Rough figures, taken from calculations and perturbed at random

## ordered Hf0.5Zr0.5O2 [Pc], Y_Hf-Ta_Hf associate, ordered alloy
approximate DFT-HSE06 results
(1+/0) charge transition level above the VBM: -0.22 eV

## beta-Si3N4 [P6_3/m], H_i-O_N associate
approximate DFT-HSE06 results
remark: the host may rearrange around O_N–H_i(0)
(2+/0) charge transition level above the VBM: 1.81 eV

## HfO2 [Pca2_1], Si_Hf-Al_Hf associate
approximate DFT-HSE06 results
remark: the host may rearrange around Al_Hf–Si_Hf(+1)
(1+/0) charge transition level above the VBM: 1.05 eV

## 4H-SiC [P63mc], P on Si's site next to interstitial N
approximate DFT-HSE06 results
(2+/1+) charge transition level above the VBM: 0.26 eV

## h-BN [P6_3/mmc], Vac_B-Si_B associate
approximate DFT-HSE06 results
remark: Si_B–v_B(-3) may not be converged; Si_B–v_B(-4) may not be converged; at or just beyond a band edge in HSE06
(3-/4-) charge transition level above the VBM: 5.4 eV

## wurtzite AlN [P63mc], Ge on Al's site next to Hf on Al's site
approximate DFT-HSE06 results
acceptor ionization energy (0/1-): 4.76 eV

## wurtzite GaN, Vac_N-O_N associate
approximate DFT-HSE06 results
(1+/0) charge transition level above the VBM: 2.59 eV

## monoclinic ZrO2 [P2_1/c], Vac_Zr-Vac_O associate
approximate DFT-HSE06 results
remark: the host may rearrange around v_O–v_Zr(0)
(0/2-) charge transition level above the VBM: 1.3 eV

## wurtzite ZnO, H_i-N_O associate
approximate DFT-HSE06 results
remark: N_O–H_i(+4) may not be converged
(4+/1+) charge transition level above the VBM: 0.06 eV